A fitted model's guesses for possibly hypothetical materials (not calculations)

| compound | space group | case | method | surface energy γ [J/m²] |
|---|---|---|---|---|
| lead magnesium oxide PbMg2O4 | No. 62 | (001) face | ML-r²SCAN+rVV10 | 1.15 |